The following values are all machine-learning estimates of the named functional's results, rather than calculations or measurements. Some random noise has been added.

In this work, the binding energy (neutral pair relative to its separate neutral parts, positive if bound) for the first-neighbour pair formed by Al at an interstitial site and the Nb-on-Cd substitution in CdTe (F-43m) at the ML-HSE06 level is about 1.5 eV.
The ML-r2SCAN relaxed work of separation for the Mo(110)/Y2Si2O7(110) (thortveitite structure) interface after the addition of 7.6 Ti atoms per square nanometre (remark: not checked against measurements) is 1.7 J/m2.
The ML-r2SCAN+rVV10 result for the work of separation (relaxed separated slabs minus the joined interface, per unit area, with the impurity on its preferred side) of the Al3Sc(111)/CrB-type NbB(010) boundary decorated with 4.8 F atoms per square nanometre (remark: this method has passed no lab check, and failed one on pairs that react) is 2.3 J/m².
Turning to an extra Fe atom between lattice sites paired with substitutional Hf on the Si site at nearest-neighbour distance in SiGe, the ML-HSE06 pair binding energy (neutral charge states, negative if unbound) amounts to 0.77 eV.
Turning to an interface holding N at a coverage of 0.17 ML between W(110) and B-ended aluminium diboride-type ScB2(11-21) (remark: not checked against measurements), the ML-r2SCAN work of separation after relaxation amounts to 4.29 J/m².
Question: For the O_i defect next to Ag substituting for Ge in SiGe, ordered as zinc blende (the real alloy is random), what is the pair binding energy (energy of the isolated neutral defects minus that of the neutral pair) in ML-HSE06? Answer: 0.9 eV.
For an interface between amorphous Dy0.9Si0.1O1.55 and SiGe(001) containing a single Na interstitial (remark: an idealized interface; a learned potential made the glass), ML-r2SCAN gives the dopant segregation energy (positive if the dopant prefers the semiconductor interior to every interface site) as -3.22 eV.
In the ML-HSE06 description of the defect in silicon made by adding interstitial Ta to the Bi3V complex, the trapping energy (energy released when the neutral cluster binds one more neutral interstitial) is 1.1 eV.
If ML-r2SCAN is used for P at a site normally held by Si at the interface of SiGe(001) with an overlayer of Ti5Si3 (Mn5Si3 type) (remark: an idealized interface), the resulting segregation energy is -2.1 eV.
For amorphous SiO2 on Si(001) with S substituting for Si at the interface (remark: an idealized interface; a learned potential made the glass), ML-r2SCAN gives the segregation energy per atom (most stable interface position minus a position inside the semiconductor) as -0.8 eV.
ML-HSE06 | the complex formed when one Ni atom in an interstitial position joins the dopant-decorated vacancy SbV in Ge (Fd-3m) (remark: all defects neutral) | interstitial trapping energy | 3.2 eV
The entry for the TiN(001)/ζ-Fe2N-type Mo2C(111) interface after the addition of an amount of Mn equivalent to 0.62 ML (remark: this method has passed no lab check, and failed one on pairs that react) records the ML-r2SCAN+rVV10 relaxed separation energy per unit area as 4.8 J/m².
The ML-r2SCAN value of the work of separation for the Ti(0001)-on-TiB(210) (FeB structure) interface carrying 1.3e15 atoms/cm² of N (remark: not checked against measurements) is 3.0 J/m².
Estimated work of adhesion (energy per area to part the interface into relaxed surfaces, leaving the impurity where the energy is lower) for the interface between Sb(0001) and TaSi2(10-11) (C40 structure) containing 1.3e15 N atoms per square centimetre (remark: this method has passed no lab check, and failed one on pairs that react) (ML-r2SCAN+rVV10): 0.7 J/m2.
Note on a single Na interstitial in the interfacial region of amorphous Nb2O5/Si(001) (remark: an idealized interface; a learned potential made the glass): best-site segregation energy (interface minus semiconductor interior) with ML-r2SCAN is about -3.9 eV.
As for a substitutional N atom placed at the amorphous Ta0.9Nb0.1O2.5-on-Si(001) interface (remark: an idealized interface; a learned potential made the glass), the segregation energy (final minus initial energy as the dopant leaves the semiconductor interior for the best interface site) with ML-r2SCAN comes out at -3.4 eV.
